ML-r2SCAN meta-GGA predicts that Cd1 Fe2 Se6 Zn2 (Amm2, no. 38) (at 300 K) has an isotopically pure lattice thermal conductivity of 2.99 W/(m K).